Estimated by a model fitted to DFT

surrogate HSE06 predicts that an interstitial Cu atom paired with the Nb_Hf substitutional defect at nearest-neighbour distance in polar orthorhombic HfO2 has a neutral-state association energy of 1.48 eV.